Ag2SO4 [I-42m] by ML-DFT (r2SCAN) -> vibrational free energy at 298 K 22 meV per atom
cubic La₁₀Mn₁₃C₁₈ [I4̄3m] by ML-DFT (r2SCAN) -> vibrational free energy at 298 K 30 meV per atom